Estimates, from a fitted model

For each compound: ML-estimated refraction index; ML-estimated band gap energy [eV]
TaO1.97C0.03 is 2.7 0.34
K2Gd2Zr3O10 (potassium gadolinium zirconium oxide) [I4/mmm] is 2.0 5.0
GeP2 is 3.4 1.5
Li3MgIC2O6 is 1.6 5.6
ZnPH4NSe4 is 2.1 2.6
AlSiAgO4 [P63] is 1.7 4.5
Eu2CO4 is 1.9 2.5
Cu2CdI4 (copper cadmium iodide) is 2.3 2.8